Surrogate-model predictions

Compound  Method  Remark  Result
P63/mmc Ta4AlC3(0001)/C2/m Ni3Sn4(100)  surrogate r²SCAN+rVV10  -  work of interfacial separation 3.85 J/m2
P63/mmc C(0001) on R-3m PdCoO2(01-12)  surrogate r²SCAN+rVV10  -  work of interfacial separation 0.41 J/m2
Ccce AuSn4(001)/P-3m1 Ti2O(10-10)  surrogate r²SCAN+rVV10  -  work of interfacial separation 3.02 J/m2
P63/mmc Ta3AlC2(0001)/Fm-3m Co2MnSi(111)  surrogate r²SCAN+rVV10  -  work of interfacial separation 5.09 J/m2
I4/mmm Pa(101) on Fm-3m Cs2PbCl6(100)  surrogate r²SCAN+rVV10  this method failed a lab check: work of separation  work of interfacial separation 1.6 J/m2
Pm-3m Cu3Au(100)/P4/nmm NdOBr(001)  surrogate r²SCAN+rVV10  this method failed a lab check: work of separation  work of interfacial separation 0.44 J/m2
P42/mnm GeO2(100)/Fm-3m RbF(100)  surrogate r²SCAN+rVV10  -  work of interfacial separation 0.22 J/m2
Pnma BiCuS2(001)/Fdd2 Au2O3(100)  surrogate r²SCAN+rVV10  -  work of interfacial separation 1.52 J/m2
Fm-3m Ag(111)/Fm-3m MgS(100)  surrogate r²SCAN+rVV10  this method failed a lab check: work of separation  work of interfacial separation 0.67 J/m2
P42/mnm TiO2(110)/P2/c InTaO4(010)  surrogate r²SCAN+rVV10  -  work of interfacial separation 0.55 J/m2
R-3m Sr3P2O8(01-15)/Pmc21 AlGaN2(010) [wurtzite (10-10)]  surrogate r²SCAN+rVV10  -  work of interfacial separation 1.07 J/m2
P-1 HfZrO4(001) [baddeleyite (001)]/R-3m SnSb2Te4(0001)  surrogate r²SCAN+rVV10  -  work of interfacial separation 0.4 J/m2
Cmcm ZrSi(001)/Pnma SrCaSn(100)  surrogate r²SCAN+rVV10  this method failed a lab check: work of separation  work of interfacial separation 1.09 J/m2
Pm-3m YB6(110) on P42/nmc HfO2(100)  surrogate r²SCAN+rVV10  this method failed a lab check: work of separation  work of interfacial separation 1.57 J/m2
I4/mmm Na2HgO2(001)/P21/m TiS3(10-1)  surrogate r²SCAN+rVV10  -  work of interfacial separation 0.34 J/m2
Re(0001) on top of SnO2(100)  surrogate r²SCAN+rVV10  this method failed a lab check: a work of adhesion's change between two substrates  work of separation (WoS) 2.92 J/m2
Pbcn W2C(101)/Pm-3m HfRu(110)  surrogate r²SCAN+rVV10  -  work of interfacial separation 4.34 J/m2
Ta(110) on LaPO4(001) (monazite structure)  surrogate r²SCAN+rVV10  this method failed a lab check: a work of adhesion's change between two substrates  work of separation (WoS) 1.21 J/m2
R-3m NaLuS2(0001)/I41/amd LuPO4(100)  surrogate r²SCAN+rVV10  -  work of interfacial separation 0.41 J/m2
Fm-3m NiSi2(111)/Cmcm YGe3(010)  surrogate r²SCAN+rVV10  -  work of interfacial separation 2.32 J/m2
R32 Ni3Se2(10-11) on I4/m Ti5Se4(110)  surrogate r²SCAN+rVV10  -  work of interfacial separation 0.95 J/m2
P6/mmm HfB2(0001)/R-3c Cr2O3(0001)  surrogate r²SCAN+rVV10  this method failed a lab check: work of separation  work of interfacial separation 2.93 J/m2
Fm-3m ScAs(100)/P63/mmc Mg(10-10)  surrogate r²SCAN+rVV10  -  work of interfacial separation 1.06 J/m2
Pm-3m TbMg(100)/I-42d CuGaSe2(101)  surrogate r²SCAN+rVV10  this method failed a lab check: work of separation  work of interfacial separation 2.77 J/m2